Surrogate-model predictions

Compound; Theory; Remark; Work of separation [J/m²]
Rh(111) on a ZrSi(111) substrate; ML-estimated r²SCAN+rVV10; this method has passed no lab check, and failed one on pairs that react; 4.44
ZnSiAs2(110) (I-42d) on top of Sb2S3(100) (Pnma); ML-estimated r²SCAN+rVV10; -; 0.36
Pb(111) on an IrO2(110) substrate; ML-estimated r²SCAN+rVV10; this method has passed no lab check, and failed one on pairs that react; 1.77
Fm-3m ThSe(100) on P6/mmm HfB2(10-11); ML-estimated r²SCAN+rVV10; -; 2.17
Mo5Si3(100) (I4/mcm) on top of MgCu2(100) (Fd-3m); ML-estimated r²SCAN+rVV10; -; 3.42
LaNbO4(010) (C2/c) on top of HfGeTe4(010) (Cmc2_1); ML-estimated r²SCAN+rVV10; -; 0.28
CoSi(100) (P2_13) on top of W5Si3(100) (I4/mcm); ML-estimated r²SCAN+rVV10; -; 2.93
NbPd3(001) (I4/mmm) on top of Fe(110) (Im-3m); ML-estimated r²SCAN+rVV10; -; 5.22
P63/mmc Ti2AlN(0001) on P63/mmc WS2(0001); ML-estimated r²SCAN+rVV10; this method failed a lab check: work of separation; 1.77
Re(0001) on a Sn-terminated Zr2SnC(0001) substrate; ML-estimated r²SCAN+rVV10; this method has passed no lab check, and failed one on pairs that react; 3.5
Re(0001) on a PbO(001) substrate; ML-estimated r²SCAN+rVV10; this method failed a lab check: a work of adhesion's change between two substrates; 0.86
AuSn4(010) (Ccce) on top of Ti5Si4(001) (P4_12_12); ML-estimated r²SCAN+rVV10; -; 2.36
CoSn2(110) (I4/mcm) on top of Hf3Te2(001) (I4/mmm); ML-estimated r²SCAN+rVV10; -; 0.43
Fm-3m ZrN(100) on Pm-3m BaSnO3(100); ML-estimated r²SCAN+rVV10; this method failed a lab check: work of separation; 2.62
La(001) on a graphite-type C(0001) substrate; ML-estimated r²SCAN+rVV10; this method failed its lab check; 0.88
HfRu(111) (Pm-3m) on top of Nb(100) (Im-3m); ML-estimated r²SCAN+rVV10; -; 4.72
CoAl(110) on PtCoO2(11−20) (delafossite structure); ML-estimated r²SCAN+rVV10; this method has passed no lab check, and failed one on pairs that react; 3.06
Fm-3m HgPo(110) on Fd-3m ZrW2(110); ML-estimated r²SCAN+rVV10; -; 3.12
VP(10-10) (P6_3/mmc) on top of YSi(010) (Cmcm); ML-estimated r²SCAN+rVV10; -; 2
Pt(001) on a Ta2Si(101) substrate; ML-estimated r²SCAN+rVV10; this method has passed no lab check, and failed one on pairs that react; 5.34
MoSe2(0001) (P6_3/mmc) on top of PbBrF(001) (P4/nmm); ML-estimated r²SCAN+rVV10; -; 0.24
SrMg(110) (Pm-3m) on top of Cu(100) (Fm-3m); ML-estimated r²SCAN+rVV10; -; 2.04
Bi3Se4(0001) (R-3m) on top of HoHg(111) (Pm-3m); ML-estimated r²SCAN+rVV10; -; 2.67
LuS(100) (Fm-3m) on top of ScSi(001) (Cmcm); ML-estimated r²SCAN+rVV10; -; 1.44